Surrogate-model predictions

Na (111) on a TiSe2 (0001) substrate / surrogate r2SCAN+rVV10 / work of separation W_sep: 1.27 J/m2